# Properties predicted by machine learning for real and hypothetical materials

monoclinic NaSrYBr6 [Cm, No. 8] was studied in ML-r2SCAN and r2SCAN+rVV10, where its static dielectric constant κ equals 6.18.

Within ML-r2SCAN+rVV10 with HSE06 band edges, the NaCl(100) (Fm-3m)/La4Ti3O12(0001) (R-3) interface is found to have a valence band offset Ev(NaCl) − Ev(La4Ti3O12) of -0.65 eV.

the Cu2ZnGeSe4(101) (I-42m)/ScPdSb(100) (F-43m) interface was studied in ML-r2SCAN+rVV10 with HSE06 band edges, where its valence band offset Ev(Cu2ZnGeSe4) − Ev(ScPdSb) equals -0.86 eV.

Within ML-r2SCAN+rVV10, orthorhombic B2SbPH12 [Cmce, No. 64] is found to have a hole eff. mass of 1.99 m_0.

Within ML-DFT-HSE06, an O dopant on a F site in triclinic SrSb2F12 [P-1, No. 2] (remark: further charges may be stable) is found to have a (0/−) defect level above the top of the valence band of 4.19 eV.

Within ML-DFT-r2SCAN, orthorhombic TlCeCuO3 [Cmcm, No. 63] is found to have a hole eff. mass of 5.0 m_0.

rhombohedral AlB2SbO6 [R3m, No. 160] was studied in ML-DFT-r2SCAN, where its shear modulus μ equals 61 GPa.

Within ML-r2SCAN+rVV10, triclinic Ba2NaSrMg4Bi5 [P1, No. 1] is found to have a shear modulus μ of 21.6 GPa.

tetragonal AuMo3 [I4/mmm, No. 139] was studied in ML-DFT-PBEsol, where its intrinsic resistivity at 300 K equals 19.2 μΩ·cm.

The (10-10) surface of PbIr4Te3 [P63/mmc] was studied in ML-DFT-r2SCAN, where its surface formation energy equals 0.64 J/m^2.

Within ML-r2SCAN+rVV10, a (111)-oriented surface of monoclinic Na2SrThS4 [P2/m, No. 10] is found to have a valence band maximum below the vacuum level of 5.12 eV.

Within ML-DFT-r2SCAN, a neutral Si vacancy in Sr2SiS4 [Pnma] (Si-rich) is found to have a formation enthalpy of 5.28 eV.

a Pd(001) coating on Ta-ended TaN(10−12) (tungsten carbide structure) was studied in ML-r2SCAN+rVV10 (remark: this method failed a lab check), where its work of separation equals 4.99 J/m^2.

AlGaN2(010) (Pmc21) [wurtzite (10-10)] on top of Cu(100) (Fm-3m), lattice match 3 was studied in ML-r2SCAN+rVV10 (remark: this method failed a lab check), where its work of separation equals 2.24 J/m^2.

Within ML-r2SCAN+rVV10 with HSE06 band edges, SrSiO3(100) (C2/c) with a TaN(11-20) (P-62m) overlayer, lattice match 2 (remark: this method failed a lab check) is found to have an n-type Schottky barrier of 3.62 eV.

The dilute limit of Sc doping in fcc platinum was studied in ML-DFT-r2SCAN, where its solution enthalpy referenced to the pure solute element equals -4.37 eV.

BaBi2BRu2O9 [P21/c] was studied in ML-r2SCAN+rVV10, where its estimated band gap equals 0.00 eV.

β-Al0.25In0.5Ga1.25O3/β-AlxIn1−xGaO3 (x = 0.5) (substrate: β-In0.25Ga1.75O3(010)) was studied in an ML model of a dielectric-dependent hybrid with spin–orbit coupling (remark: this method failed a lab check), where its conduction band offset Ec(β-Al0.5In0.5GaO3) − Ec(β-Al0.25In0.5Ga1.25O3) equals 0.19 eV.

Within ML-r2SCAN with HSE06 band edges, a Mg dopant on a B site in hexagonal Al3BC [P63mc, No. 186] (remark: further charges may be stable) is found to have a (+/0) defect level above the top of the valence band of 0.47 eV.

triclinic Pr2Ag2Pd5F30 [P-1, No. 2] was studied in ML-DFT-r2SCAN, where its high-frequency dielectric constant equals 3.33.

Within ML-DFT-r2SCAN, monoclinic Tl2ZrW3O12 [Cm, No. 8] is found to have a hole eff. mass of 3.9 m_0.

amorphous 56.5ZnO-30.4GeO2-4.7Al2O3-8.4WO3 (mol%) was studied in ML-DFT-r2SCAN (remark: a learned potential made the glass), where its static relative permittivity εr equals 11.1.

Within ML-r2SCAN+rVV10, amorphous 37.7Al2O3-29MgO-26.1SiO2-7.2K2O (mol%) (remark: a learned potential made the glass) is found to have a tensile modulus of 96 GPa.

Within ML-r2SCAN with HSE06 band edges, an In self-interstitial in triclinic Nb2InGaO8 [P-1, No. 2] (growth conditions most conducive to defect formation) (remark: further charges may be stable) is found to have a defect formation enthalpy with the Fermi energy at midgap of 1.28 eV.